Surrogate-model predictions

{"formula": "InSe(0001) (P-6m2) on top of cubic CdS(111)A", "xc": "surrogate r²SCAN+rVV10", "work of separation [J/m²]": 0.3}
{"formula": "TiAl(101)/LiF(110) interface", "xc": "surrogate r²SCAN+rVV10", "remark": "this method failed a lab check: a work of adhesion's change between two substrates", "work of separation [J/m²]": 0.7}
{"formula": "Ru2B3(10-11) on top of PtGeSe(010)", "xc": "surrogate r²SCAN+rVV10", "remark": "this method failed a lab check: work of separation", "work of separation [J/m²]": 1.9}
{"formula": "MnIr(110) on top of Ti3Ge(110)", "xc": "surrogate r²SCAN+rVV10", "work of separation [J/m²]": 4}
{"formula": "Pm-3m SrHg(110) on Pm-3m CoGa(110)", "xc": "surrogate r²SCAN+rVV10", "work of separation [J/m²]": 1.9}
{"formula": "Pbcn Rh2S3(100) on Fm-3m BaF2(110)", "xc": "surrogate r²SCAN+rVV10", "work of separation [J/m²]": 0.5}
{"formula": "SiO2(001) (I-42d) on top of GeS(001)", "xc": "surrogate r²SCAN+rVV10", "work of separation [J/m²]": 1.1}
{"formula": "P4/mmm SrNb4O6(001) on P-6m2 NbN(10-10)", "xc": "surrogate r²SCAN+rVV10", "work of separation [J/m²]": 2.1}
{"formula": "Hf(0001)/NbB(111) interface", "xc": "surrogate r²SCAN+rVV10", "remark": "this method has passed no lab check, and failed one on pairs that react", "work of separation [J/m²]": 4.7}
{"formula": "Os(0001)/baddeleyite-structured HfO2(−111) interface", "xc": "surrogate r²SCAN+rVV10", "remark": "this method failed a lab check: a work of adhesion's change between two substrates", "work of separation [J/m²]": 1.5}
{"formula": "YIr2(110) on top of PrMg2(111)", "xc": "surrogate r²SCAN+rVV10", "work of separation [J/m²]": 3.5}
{"formula": "C2/c BiO2(111) on Cmc21 K2Se3(110)", "xc": "surrogate r²SCAN+rVV10", "work of separation [J/m²]": 0.7}
{"formula": "Cmmm Nb5B6(010) on Pm-3m Pd3Sn(100)", "xc": "surrogate r²SCAN+rVV10", "work of separation [J/m²]": 4.5}
{"formula": "AlSb(111)B on top of Li3P(0001)", "xc": "surrogate r²SCAN+rVV10", "work of separation [J/m²]": 1.2}
{"formula": "Ru(10-10) on top of Cs2P3(111)", "xc": "surrogate r²SCAN+rVV10", "remark": "this method failed a lab check: work of separation", "work of separation [J/m²]": 2}
{"formula": "LiPd(10-11) on top of hexagonal YSi2(10-11)", "xc": "surrogate r²SCAN+rVV10", "work of separation [J/m²]": 2.2}
{"formula": "ErMg(111) on top of K2O(111)", "xc": "surrogate r²SCAN+rVV10", "remark": "this method failed a lab check: work of separation", "work of separation [J/m²]": 1}
{"formula": "HfRu(110) on top of ThTe(100)", "xc": "surrogate r²SCAN+rVV10", "work of separation [J/m²]": 3.4}
{"formula": "SrPd2(111) on top of ThIr5(0001)", "xc": "surrogate r²SCAN+rVV10", "work of separation [J/m²]": 3.5}
{"formula": "V(100) on top of LiI(100)", "xc": "surrogate r²SCAN+rVV10", "remark": "this method failed a lab check: work of separation", "work of separation [J/m²]": 0.7}
{"formula": "PbSe(100) on top of TlInTe2(110)", "xc": "surrogate r²SCAN+rVV10", "work of separation [J/m²]": 0.5}
{"formula": "Ir(111) on ScPO4(100) (zircon structure)", "xc": "surrogate r²SCAN+rVV10", "remark": "this method failed a lab check: a work of adhesion's change between two substrates", "work of separation [J/m²]": 0.7}
{"formula": "P-6m2 WC(10-10) on Pnma LaLuO3(100)", "xc": "surrogate r²SCAN+rVV10", "remark": "this method failed a lab check: work of separation", "work of separation [J/m²]": 1.8}
{"formula": "P213 RhSi(100) on Fm-3m Al(100)", "xc": "surrogate r²SCAN+rVV10", "work of separation [J/m²]": 2.6}
{"formula": "Ni3Si(111) on top of SrAu2O4(110)", "xc": "surrogate r²SCAN+rVV10", "remark": "this method failed a lab check: work of separation", "work of separation [J/m²]": 3.3}
{"formula": "Co2FeAl(111) on top of RbHoS2(11-20)", "xc": "surrogate r²SCAN+rVV10", "remark": "this method failed a lab check: work of separation", "work of separation [J/m²]": 1.5}
{"formula": "Ama2 Sr2GeSe4(100) on Cc Cu2SiS3(010)", "xc": "surrogate r²SCAN+rVV10", "work of separation [J/m²]": 0.6}
{"formula": "PbI2(0001) on top of TlErS2(0001)", "xc": "surrogate r²SCAN+rVV10", "work of separation [J/m²]": 0.2}
{"formula": "Pm-3m TmTl(110) on P-3m1 SrMg2As2(0001)", "xc": "surrogate r²SCAN+rVV10", "remark": "this method failed a lab check: work of separation", "work of separation [J/m²]": 1.2}
{"formula": "Al(110) on top of Mo2N(100)", "xc": "surrogate r²SCAN+rVV10", "work of separation [J/m²]": 2.3}
{"formula": "Fm-3m Ag(111) on Im-3m Fe(100)", "xc": "surrogate r²SCAN+rVV10", "work of separation [J/m²]": 2.4}
{"formula": "AuBr(001) on top of SrZn2P2(0001)", "xc": "surrogate r²SCAN+rVV10", "work of separation [J/m²]": 0.3}